Output of a DFT surrogate for materials that may not exist.

* Ca3Cd8Hg4Te15 in I-4m2, antisite Cd on the Te sublattice: ML-DD-RSH-CAM (remark: further charges may be stable) (+/0) donor level above the valence band 1.3 eV
* CuInZrSe3 in Cmcm, Nb on the Zr site: ML-r2SCAN with HSE06 band edges (remark: further charges may be stable) (+/0) donor level above the valence band 0.3 eV